| Crystal | Symmetry | Method | Electron-phonon resistivity at 300 K [μΩ cm] |
|---|---|---|---|
| La4CS3 | I4/mmm | ML-r2SCAN | 30.2 |
| CuPt2Co2C | I4/mmm, no. 139 | ML-r2SCAN | 16.3 |